Properties predicted by machine learning:

compound, space group, system, method, defect formation energy E_form of a closely spaced antisite pair [eV]
YMn4Si2, P42/mnm, "Mn_Si + Si_Mn antisite pair, charge: 0", ML-DFT (r2SCAN), 1.84
Heusler Ru2CrSn, -, "Cr_Sn + Sn_Cr antisite pair, charge: 0", ML-DFT (r2SCAN), 1.55
ScAl3, I4/mmm, "Al_Sc + Sc_Al antisite pair, charge: 0", ML-DFT (r2SCAN), 2.49
MoFe4Al3, P4/mmm, "Al_Mo + Mo_Al antisite pair, charge: 0", ML-DFT (r2SCAN), 0.25
Mg2Sn2AsP3, C2, "Sn_Mg + Mg_Sn antisite pair, charge: 0", ML-DFT (r2SCAN), 0.90
Y5Mo2O12, C2, "Mo_Y + Y_Mo antisite pair, charge: 0", ML-r²SCAN+U, 2.19
Bi3OsO7, P-1, "Bi and Os on each other's sites, charge: 0", ML-DFT (r2SCAN), 2.31
Na2Ge3, P3121, "Ge and Na on each other's sites, charge: 0", ML-DFT (r2SCAN), 1.64